compound, space group, system, functional, remark, result
amorphous Si71Ni29 oxynitride with 14% N, -, -, ML-r2SCAN with HSE06's shift, a learned potential made the glass; this method failed a lab check, estimated E_Tauc 4.78 eV
YW4Bi4, P4_2/n, (121)-oriented surface, ML-DFT (r2SCAN), -, vacuum work function 4.15 eV
Ag0.5K0.5NbO3/Pb0.5Ca0.5SnO3 heterojunction on a (001) SrTiO3 substrate, -, -, an ML model of a dielectric-dependent hybrid with spin–orbit coupling, this method failed a lab check, valence band offset of K0.5Ag0.5NbO3 with respect to Ca0.5Pb0.5SnO3 -0.44 eV
Sc2Ni3Ge, R-3m, -, ML-DFT (r2SCAN), -, Drude plasma energy ħΩ_p 4.33 eV